Machine-learning estimates, not calculations

{"formula": "monoclinic gallium oxide", "case": "C_{i}-Fe_{Ga} complex", "xc": "ML-estimated HSE", "pairing energy (Fermi energy at mid-gap, positive if bound) [eV]": 0.04}
{"formula": "diamond cubic silicon", "case": "F_{i}-Cu_{i} complex", "xc": "ML-HSE", "pairing energy (Fermi energy at mid-gap, positive if bound) [eV]": 0.4}
{"formula": "wurtzite gallium nitride", "case": "N_{i}-Zr_{Ga} complex", "xc": "ML-predicted HSE", "pairing energy ((Zr_{Ga}-N_{i})• from Zr_{Ga}• + N_{i}×, positive if bound) [eV]": 0.61}
{"formula": "monoclinic HfO2", "sg": "P21/c", "case": "Ba on Hf's site next to Na on Hf's site", "xc": "ML-estimated HSE", "pairing energy ((Ba_{Hf}-Na_{Hf})′′′′′ from Ba_{Hf}′′ + Na_{Hf}′′′, positive if bound) [eV]": -0.73}
{"formula": "α-alumina", "sg": "R-3c", "case": "K_{i}-Hf_{Al} complex", "xc": "estimated HSE", "pairing energy ((Hf_{Al}-K_{i})•• from Hf_{Al}• + K_{i}•, positive if bound) [eV]": -0.24}
{"formula": "m-zirconia", "case": "Nb_{Zr}-In_{Zr} complex", "xc": "ML-estimated HSE", "pairing energy ((In_{Zr}-Nb_{Zr})• from In_{Zr}× + Nb_{Zr}•, positive if bound) [eV]": 0.13}
{"formula": "zinc-blende ZnSe", "case": "Fe_{i}-Se_{Zn} complex", "xc": "ML-estimated HSE", "pairing energy ((Se_{Zn}-Fe_{i})•• from Se_{Zn}• + Fe_{i}•, positive if bound) [eV]": 0.6}
{"formula": "hafnon (hafnium silicate)", "case": "Al_{Si}-Ag_{Hf} complex", "xc": "ML-estimated HSE", "pairing energy (Fermi energy at the conduction band edge, positive if bound) [eV]": -0.96}
{"formula": "α-quartz germanium dioxide", "sg": "P3121", "case": "H_{i}-Co_{i} complex", "xc": "surrogate HSE", "pairing energy (Fermi level at the host's own trapped hole's level, positive if bound) [eV]": -1.21}
{"formula": "wurtzite aluminum nitride", "sg": "P63mc", "case": "W_{Al}-Mg_{Al} complex", "xc": "estimated HSE", "pairing energy ((Mg_{Al}-W_{Al})′ from Mg_{Al}′ + W_{Al}×, positive if bound) [eV]": 0.11}
{"formula": "quartz (silica)", "sg": "P3221", "case": "Re_{Si}-Nb_{Si} complex", "xc": "ML-HSE", "pairing energy ((Nb_{Si}-Re_{Si})••• from Nb_{Si}• + Re_{Si}••, positive if bound) [eV]": -1.33}
{"formula": "CuAu-I ordered InGaAs2", "sg": "P-4m2", "case": "Sb on In's site next to Si on In's site, an ordered alloy", "xc": "surrogate HSE", "pairing energy (neutral defects, positive if bound) [eV]": -0.41}
{"formula": "InGaZnO4", "sg": "P2/m", "case": "Ge on Ga's site next to W on Zn's site, an ordered alloy", "xc": "ML-estimated HSE", "pairing energy ((Ge_{Ga}-W_{Zn})•••• from Ge_{Ga}• + W_{Zn}•••, positive if bound) [eV]": -0.95}
{"formula": "zinc-blende gallium arsenide", "sg": "F-43m", "case": "V_{As}-Ta_{Ga} complex", "xc": "ML-estimated HSE", "pairing energy ((Ta_{Ga}-V_{As})••• from Ta_{Ga}•• + V_{As}•, positive if bound) [eV]": -0.07}
{"formula": "CaF2", "sg": "Fm-3m", "case": "Al on Ca's site next to Te on F's site", "xc": "ML-estimated HSE", "pairing energy (Fermi energy at mid-gap, positive if bound) [eV]": 2.03}
{"formula": "zinc-blende GaSb", "sg": "F-43m", "case": "Mg on Ga's site next to a vacancy of Ga", "xc": "ML-estimated HSE", "pairing energy ((Mg_{Ga}-V_{Ga})′′ from Mg_{Ga}′ + V_{Ga}′, positive if bound) [eV]": 0.05}
{"formula": "rutile SnO2", "sg": "P42/mnm", "case": "Te on O's site next to Zn on Sn's site", "xc": "estimated HSE", "pairing energy ((Te_{O}-Zn_{Sn})•••• from Te_{O}•••• + Zn_{Sn}×, positive if bound) [eV]": 4.48}
{"formula": "beta-silicon nitride", "sg": "P63/m", "case": "Si_{N}-Nb_{Si} complex", "xc": "ML-HSE", "pairing energy ((Nb_{Si}-Si_{N})•• from Nb_{Si}• + Si_{N}•, positive if bound) [eV]": 0.01}
{"formula": "bixbyite In2O3", "sg": "Ia-3", "case": "C on In's site next to a vacancy of O", "xc": "ML-estimated HSE", "pairing energy (neutral defects, positive if bound) [eV]": 1.24}
{"formula": "2H-molybdenum disulfide", "case": "Ta_{Mo}-Li_{Mo} complex", "xc": "ML-estimated HSE", "pairing energy ((Li_{Mo}-Ta_{Mo})′′′ from Li_{Mo}′′ + Ta_{Mo}′, positive if bound) [eV]": -0.68}
{"formula": "zinc-blende silicon carbide", "case": "Ti_{C}-Ge_{Si} complex", "xc": "ML-estimated HSE", "pairing energy ((Ge_{Si}-Ti_{C})• from Ge_{Si}× + Ti_{C}•, positive if bound) [eV]": 0.18}
{"formula": "cubic Sc2O3", "sg": "Ia-3", "case": "interstitial Ni next to interstitial vanadium (V, which isn't a vacancy)", "xc": "ML-predicted HSE", "pairing energy (Fermi energy at mid-gap, positive if bound) [eV]": -0.24}
{"formula": "rhombohedral perovskite lanthanum aluminate", "case": "Co_{i}-P_{Al} complex", "xc": "estimated HSE", "pairing energy ((P_{Al}-Co_{i})• from P_{Al}× + Co_{i}•, positive if bound) [eV]": 0.81}
{"formula": "cubic Y2O3", "sg": "Ia-3", "case": "La on Y's site next to La on Y's site", "xc": "ML-predicted HSE", "pairing energy (neutral defects, positive if bound) [eV]": 0.03}